Neural-network predictions for materials that may not exist (not first-principles results):

- Cu₂CaGeS₄ (I4̄2m): ML-DFT (r2SCAN) hole mass 1.06 m_e
- ZnPbRb₂S₄ (I4̄2m), carriers: holes: ML-HSE06 with spin-orbit coupling where it matters, averaged at 300 K, over all directions mean hole mass in HSE06 1.45 mₑ
- Ba₈GeMo₇O₃₂ (P2): ML-r²SCAN+U hole mass 17.0 m_e
- CsGdMnTe2S7 (Cmcm): ML-r²SCAN+rVV10 hole mass 1.67 m_e
- Ag₂CeSrCl₈ (I2₁2₁2₁): ML-r²SCAN+rVV10 hole mass 3.8 m_e
- Yb2Co(WO4)2(TeO3)2 (P-1): ML-r²SCAN+U hole mass 10.3 m_e
- GaThSbO6 (P-31c): ML-DFT (r2SCAN) hole mass 3.4 m_e
- Al₂ScYGe₂O₁₀ (P3): ML-DFT (r2SCAN) hole mass 6.1 m_e